Surrogate-model predictions

[ML-estimated r2SCAN+rVV10] HfN(100)/Ta4AlC3(0001) interface: work of separation = 2.82 J/m²
[ML-estimated r2SCAN+rVV10] Sb2Te(0001)/Bi2Ir2O7(111) interface: work of separation = 0.89 J/m²
[ML-estimated r2SCAN+rVV10] PaAs2(001)/CdF2(110) interface (remark: this method failed a lab check: work of separation): work of separation = 1.46 J/m²
[ML-estimated r2SCAN+rVV10] MoP(10-11)/Hf3AlN(010) interface: work of separation = 5.01 J/m²